compound; space group; system; method; remark; result
ZnAs2F8; C2/c; -; ML-r2SCAN+rVV10 shifted to the HSE06 gap; -; ideal PCE at 0.5 μm absorber thickness (direct transitions only) 0.0 %
Mg5 P6 Yb5; Pnma, No. 62; -; ML-r2SCAN+rVV10; -; tensile modulus 120 GPa
BaBPO5; P3221; interstitial H, in the growth that favours it most; ML-r2SCAN with HSE06 band edges; further charges may be stable; ΔEf(q = -1) with the Fermi energy at the VBM 6.33 eV
CeSc6PRu2C9; C2/m; -; ML-DFT (r2SCAN); -; CIE 1976 lightness 71.9
HgZnTe2; Pmn21; -; ML-r2SCAN+rVV10 and r2SCAN; -; highest polar LO phonon frequency 191 cm^-1
Li1 O4 P1 Sr1; P4̄2₁m, No. 113; -; ML-r2SCAN+rVV10; -; vibrational free energy at 100 K 83.3 meV/atom
Al2 P4 Sr3; C2/c, No. 15; -; ML-r2SCAN shifted to the HSE06 gap; -; direct contribution to the absorption coefficient at 589 nm 0.0 per μm
Al2 S5 Sr2; Ima2, No. 46; -; ML-DFT (r2SCAN); -; average energy of the polar longitudinal-optic modes 35.1 meV
Gd2 Ir18 P14 Zn3; P6̄m2, No. 187; -; ML-DFT (r2SCAN); -; stiffness coefficient c12 177 GPa
La4 Ni1 Pt3; Pmm2, No. 25; -; ML-DFT (r2SCAN); -; figure of merit ρλ along the optimal transport axis 10.0 ×10⁻¹⁶ Ω m²
As1 Ga2 Sb1; I4̄2d, No. 122; -; ML-r2SCAN+rVV10 and r2SCAN; -; largest squared electromechanical coupling factor for thickness-shear vibration 1.0 %
Ag3 Cr1 In6 O18 Zn6; I4̄2m, No. 121; -; ML-r2SCAN shifted to the HSE06 gap; -; refractive index along the c axis at 589 nm 2.15
Gd3CdO; Pm-3m; -; ML-DFT (r2SCAN); -; absorption cross section per particle volume (C_abs/V) for a small sphere immersed in water, 400 to 700 nm 23.3 μm²/μm³
Ge1 Ru4; Cmmm, No. 65; -; ML-DFT (r2SCAN); -; compressional wave velocity 6.19 km s⁻¹
Co3 Ga2 V3; R3m, No. 160; -; ML-DFT (r2SCAN); -; AU 0.44
B1 Sc3 Se6; C2/m, No. 12; -; ML-r2SCAN+rVV10; -; mass-specific isochoric heat capacity at 298 K 0.367 J/g·K
Hg5 O30 P4 V6; Pcca, No. 54; -; ML-r2SCAN shifted to the HSE06 gap; -; long-wavelength birefringence 0.120
LiMgN; P42/mmc; -; ML-DFT (r2SCAN); -; bulk modulus (K) 93 GPa
F2 Mo3 O7; Amm2, No. 38; -; ML-DFT (r2SCAN); -; stiffness coefficient c12 82 GPa
Rb2TeO4; Ama2; -; ML-r2SCAN shifted to the HSE06 gap; -; birefringence value (Δn) at λ = 589 nm 0.0121
Mn1 Nd1 O6 V1; P4₂nm, No. 102; -; ML-r2SCAN+U and HSE06; -; largest squared electromechanical coupling factor for thickness-shear vibration 2.7 %
Co1 Os1 Ta1; P6̄2m, No. 189; -; ML-DFT (r2SCAN); -; ρ·λ 20.2 ×10⁻¹⁶ Ω m²
Fe1 N2 Sc2; I4/mmm, No. 139; -; ML-DFT (r2SCAN); -; absorption cross section per particle volume (C_abs/V) for a small sphere immersed in water, 400 to 700 nm 14.9 μm²/μm³
W₂B/CdSe(0001̄) contact; -; -; ML-r2SCAN with HSE06 band edges; this method failed a lab check; p-SBH 1.34 eV